Within ML-HSE, CdC<sub>10</sub>S<sub>2</sub>H<sub>8</sub>Br<sub>2</sub> (space group Cmmm, #65) is found to have an electronic part of the relative permittivity (ε<sub>el</sub>) of 3.4. Within ML-r²SCAN, a MoZn<sub>3</sub>O<sub>5</sub>(113) slab (space group Cmc2<sub>1</sub>, #36) (from the bulk band edges) is found to have an E<sub>vac</sub> − E<sub>VBM</sub> of 5.2 eV.